Te₀.₅₇Ti₀.₂₁Nb₀.₁₅Ta₀.₀₇O₂.₁₁ glass by ML-r2SCAN meta-GGA (remark: a learned potential made the glass) → dielectric constant κ (static) 24.5
amorphous Hf70Zr20Sc10 oxide by ML-r2SCAN meta-GGA (remark: a learned potential made the glass) → dielectric constant κ (static) 20.4
Te₀.₄₅Zn₀.₂₁Sn₀.₂Ba₀.₁₄O₁.₆₅ glass by ML-r2SCAN meta-GGA (remark: a learned potential made the glass) → dielectric constant κ (static) 15.1
Ge₀.₉₁Ta₀.₀₉O₂.₀₄ glass by ML-r2SCAN meta-GGA (remark: a learned potential made the glass) → dielectric constant κ (static) 6.45
In₀.₆Ga₀.₂₅Sn₀.₁₅O₁.₅₇ glass by ML-r2SCAN meta-GGA (remark: a learned potential made the glass) → dielectric constant κ (static) 15.0
In₀.₃₂As₀.₁₅Se₀.₅₃ glass by ML-r2SCAN meta-GGA (remark: a learned potential made the glass) → dielectric constant κ (static) 17.9
Bi₀.₃₆Ga₀.₁Te₀.₃₇Se₀.₁₇ glass by ML-r2SCAN meta-GGA (remark: a learned potential made the glass) → dielectric constant κ (static) 31.5
Sb₀.₄₆B₀.₃₈C₀.₁₆ glass by ML-r2SCAN meta-GGA (remark: a learned potential made the glass) → dielectric constant κ (static) 20.4
Ta₀.₆₆N₀.₂₂H₀.₁₂ glass (mass density 2.310 g cm⁻³) by ML-r2SCAN meta-GGA (remark: a learned potential made the glass) → dielectric constant κ (static) 17.4
Ga₀.₆₇In₀.₂₄Al₀.₀₉O₁.₅ glass by ML-r2SCAN meta-GGA (remark: a learned potential made the glass) → dielectric constant κ (static) 12.2
amorphous Si75Ni25 oxide by ML-r2SCAN meta-GGA (remark: a learned potential made the glass) → dielectric constant κ (static) 4.74
Ge₀.₁₄Sb₀.₀₈Te₀.₄₁Se₀.₃₇ glass by ML-r2SCAN meta-GGA (remark: a learned potential made the glass) → dielectric constant κ (static) 19.6
Al₀.₅₇Ge₀.₂₁Si₀.₁₄Sc₀.₀₈O₁.₆₇₅ glass by ML-r2SCAN meta-GGA (remark: a learned potential made the glass) → dielectric constant κ (static) 8.4
Al₀.₂₅Ge₀.₃₃Te₀.₄₂ glass by ML-r2SCAN meta-GGA (remark: a learned potential made the glass) → dielectric constant κ (static) 18.1
In₀.₈₇P₀.₀₄Te₀.₀₉ glass by ML-r2SCAN meta-GGA (remark: a learned potential made the glass) → dielectric constant κ (static) 26.3
Al₀.₃₉Zr₀.₂₇Y₀.₂₆Ba₀.₀₈O₁.₅₉₅ glass by ML-r2SCAN meta-GGA (remark: a learned potential made the glass) → dielectric constant κ (static) 15.4
In₀.₁₆As₀.₃₈S₀.₄₆ glass by ML-r2SCAN meta-GGA (remark: a learned potential made the glass) → dielectric constant κ (static) 14.6
amorphous Si67H24C9 at 2.000 g/cm³ by ML-r2SCAN meta-GGA (remark: a learned potential made the glass) → dielectric constant κ (static) 12.9
hafnium scandium oxynitride glass (Sc/(Hf+Sc) = 0.29, N/(N+O) = 0.5) by ML-r2SCAN meta-GGA (remark: a learned potential made the glass) → dielectric constant κ (static) 24.6
lanthanum boron aluminum yttrium oxynitride glass (B/(La+B+Al+Y) = 0.27, Al/(La+B+Al+Y) = 0.19, Y/(La+B+Al+Y) = 0.09, N/(N+O) = 0.3) by ML-r2SCAN meta-GGA (remark: a learned potential made the glass) → dielectric constant κ (static) 18.3
amorphous (Al2O3)0.311(SiO2)0.519(Nb2O5)0.17 by ML-r2SCAN meta-GGA (remark: a learned potential made the glass) → dielectric constant κ (static) 7.8
hafnium yttrium phosphorus oxynitride glass (Y/(Hf+Y+P) = 0.19, P/(Hf+Y+P) = 0.14, N/(N+O) = 0.23) by ML-r2SCAN meta-GGA (remark: a learned potential made the glass) → dielectric constant κ (static) 18.5
Hf₀.₃₈Zr₀.₃₅Al₀.₂₇O₁.₈₆₅ glass by ML-r2SCAN meta-GGA (remark: a learned potential made the glass) → dielectric constant κ (static) 18.2
Si₀.₉₃Na₀.₀₇O₁.₈₉ glass by ML-r2SCAN meta-GGA (remark: a learned potential made the glass) → dielectric constant κ (static) 4.22
silicon calcium aluminum oxynitride glass (Ca/(Si+Ca+Al) = 0.13, Al/(Si+Ca+Al) = 0.09, N/(N+O) = 0.66) by ML-r2SCAN meta-GGA (remark: a learned potential made the glass) → dielectric constant κ (static) 8.8
amorphous Hf90W10 oxide by ML-r2SCAN meta-GGA (remark: a learned potential made the glass) → dielectric constant κ (static) 18.0
Zn₀.₅₂Mg₀.₂₁Al₀.₁₉Ga₀.₀₈O₁.₁₃₅ glass by ML-r2SCAN meta-GGA (remark: a learned potential made the glass) → dielectric constant κ (static) 10.7
amorphous C62Nb22N16 at 1.892 g/cm³ by ML-r2SCAN meta-GGA (remark: a learned potential made the glass) → dielectric constant κ (static) 14.8
Sn₀.₈₂In₀.₁W₀.₀₈O₂.₀₃ glass by ML-r2SCAN meta-GGA (remark: a learned potential made the glass) → dielectric constant κ (static) 14.9
In₀.₁₆As₀.₁Sb₀.₁₄Se₀.₆ glass by ML-r2SCAN meta-GGA (remark: a learned potential made the glass) → dielectric constant κ (static) 21.4
Nb₀.₈Ta₀.₁La₀.₀₇Si₀.₀₃O₂.₄₂ glass by ML-r2SCAN meta-GGA (remark: a learned potential made the glass) → dielectric constant κ (static) 22.5
magnesium aluminum yttrium oxynitride glass (Al/(Mg+Al+Y) = 0.38, Y/(Mg+Al+Y) = 0.23, N/(N+O) = 0.23) by ML-r2SCAN meta-GGA (remark: a learned potential made the glass) → dielectric constant κ (static) 12.4